Approximate values from a learned model for materials that may not exist (not simulated directly)

formula, space group, system, theory, remark, result
CsRaBiTeO6, R-3m, -, ML-HSE06 hybrid DFT, -, electronic dielectric constant 4.61
4H-SiC/a-Nd0.9Ta0.1O1.6 interface, -, -, ML-r2SCAN with hybrid band edges, a learned potential made the glass; this method failed a lab check; 4f levels left out, conduction-band offset (Nd0.9Ta0.1O1.6 minus 4H-SiC) -0.06 eV
Ba2OSe, I-42d, -, ML-r2SCAN meta-GGA, -, CBM effective mass 0.50 m0
Pa2InBiSb4, Immm, -, ML-r2SCAN meta-GGA, -, predicted band gap Eg 0.00 eV
Cs3OBr, Pm-3m, -, ML-r2SCAN meta-GGA, -, B0 16.6 GPa
Al3Tl/a-Al2O3 interface, -, -, ML-r2SCAN meta-GGA, a learned potential made the glass, rigid work of separation 1.15 J/m²
a-SbTeSe (atomic ratio Sb:Te:Se = 56:16:28), -, -, ML-r2SCAN with HSE06's shift, a learned potential made the glass; this method failed a lab check, predicted Tauc gap 0.53 eV
MgPbF6, R-3, -, ML-HSE06 hybrid DFT, -, electronic dielectric constant 2.21
Cr2Se3, P21/m, "Cr and Se on each other's sites, charge: 0", ML-r2SCAN meta-GGA, -, total energy change on exchanging the positions of two nearby atoms 5.99 eV
amorphous Y73Si27 oxide, -, -, ML-r2SCAN meta-GGA, a learned potential made the glass, formation energy -3.47 eV per atom
BiB3O6, P21/c, "Be_B, in the growth regime where the defect forms most readily", ML-r2SCAN with HSE06 band edges, further charges may be stable, E_form (EF at midgap) 0.14 eV
"a-SiO2/a-HfO2 interface with Be–La oxide interlayer (cation ratio 50:50, total cation dose 3.6×10¹⁴ cm⁻²)", -, -, ML-r2SCAN meta-GGA, a learned potential made the glass; this method failed a lab check; the HfO2 is largely crystalline, threshold-voltage change (ΔVTH) -0.354 V